Estimated by a model fitted to DFT

[ML-HSE06] monoclinic HfO2, complex of Fe at a Hf site and La substituting for Hf (remark: shallow levels aren't counted): -2/-3 level, VBM-referenced = 3.68 eV